Surrogate-model predictions

We ran ML-r2SCAN+rVV10 on Sr(001) on BaF2(110) (fluorite structure) (remark: this method failed a lab check: a work of adhesion's change between two substrates) and found that its work of separation is 0.65 J/m².
When a hexagonal Re(0001)/rhombohedral RbNdO2(0001) stack is calculated with ML-r2SCAN+rVV10 (remark: this method failed a lab check: work of separation), the work of separation is 0.53 J/m².
When a perovskite GdGaO3(001)/rhombohedral BiFeO3(11-20) stack is calculated with ML-r2SCAN+rVV10, the work of separation is 3.08 J/m².
We ran ML-r2SCAN+rVV10 on a cubic PbSe(100)/half-Heusler YNiSb(100) stack and found that its work of separation is 1.68 J/m².